ML estimates (not calculations).

Zr6N5 (space group R-3m, no. 166), (11-20)-oriented surface / ML-DFT (r2SCAN) / work function 2.9 eV
Mg2GaAgSnPt (space group P4/nmm, no. 129) / ML-r2SCAN, quasi-harmonic to first order / r2SCAN-calculated average linear thermal expansivity at T = 300 K 16 ppm/°C
silicon tantalum oxynitride glass (Si0.58Ta0.42O1.719N0.327) / ML-DFT (r2SCAN) (remark: a learned potential made the glass) / ΔE_f -2.6 eV per atom
CdGeN2 (space group I-42d), interstitial Ge, in the growth that favours it most / ML-r2SCAN with HSE06 band edges (remark: further charges may be stable) / midgap formation energy 3.8 eV
PdGa5 in contact with Ge(001) / ML-r2SCAN with HSE06 band edges (remark: this method failed a lab check) / electron Schottky barrier 0.7 eV
Pb(111) on CoSi2(110) (fluorite type) / ML-r2SCAN+rVV10 (remark: this method failed a lab check) / work of interfacial separation per unit area 1.6 J/m2
amorphous Ga24Te57S19 / ML-r2SCAN+rVV10 (remark: a learned potential made the glass) / ρ 5.0 g/cc
MnPd7 (space group Fm-3m, no. 225), (111)-oriented surface / ML-RPBE / E_ad of O using RPBE 1.0 eV
TiW3Si2 (space group Fmm2) / ML-DFT (r2SCAN) (remark: without LO-TO splitting) / highest phonon wavenumber at q = 0 (without LO–TO splitting) 455 cm⁻¹
KPrS2(10-14) (R-3m)/BaSe3(100) (P-42_1m) interface / ML-r2SCAN+rVV10 with HSE06 band edges (remark: 4f levels left out) / valence band discontinuity ΔE_v (positive if higher in KPrS2) -0.4 eV
Rb3NaSrCl6 (space group R-3c, no. 167), at 300 K / ML-r2SCAN+U+rVV10 / isotopically pure κ_ph 0.7 W m⁻¹ K⁻¹
SiGa7 (space group R-3m, no. 166) / ML-DFT (r2SCAN) / intraband plasma frequency 8.8 eV
YPt3 in contact with SiGe(110) / ML-DFT (r2SCAN) / energy per unit interface area -0.3 J/m2
SrCoRhO4 (space group Pnma, no. 62) / ML-DFT (r2SCAN) / hole mass 5 m0
ZnGeN2 (space group Pna21), (101) surface, from the bulk band edges / ML-hybrid DFT (HSE06) / ionization potential (IP) 6.7 eV
SrAgSnAs2Pd3 (space group P2/m, no. 10) / ML-DFT (r2SCAN) / E_form -0.6 eV per atom
ordered Ga0.2Al0.8P (space group Cmc2_1, no. 36), (110)-oriented surface, from the bulk band edges / ML-DFT (r2SCAN) / ionization potential (IP) 5.8 eV
Y18Ho6MoW3O48 (space group R-3), at 300 K / ML-DFT (r2SCAN) / isotopically pure κ_ph 3 W m⁻¹ K⁻¹
PtAl2 in contact with AlGaN2(0001) / ML-DFT (r2SCAN) / energy per unit interface area 1.2 J/m2
HoH2 (space group I4/mmm, no. 139), (213)-oriented surface / ML-DFT (r2SCAN) / surface formation energy 1.2 J/m2
TiAl(101) on Mo-ended MoC(0001) (tungsten carbide structure) / ML-r2SCAN+rVV10 (remark: this method failed a lab check) / work of interfacial separation per unit area 4.4 J/m2
Na3CeSb2 (space group P-3m1, no. 164) / ML-DFT (r2SCAN) / estimated band gap E_g 0.7 eV
monolayer α-In2Se3 (tetrahedral In down) on TiN(100) / ML-r2SCAN+rVV10 with HSE06 band edges (remark: this method failed a lab check) / electron Schottky barrier -0.1 eV
KCuP2S6 (space group R3, no. 146) / ML-DFT (r2SCAN) / E_form -0.5 eV per atom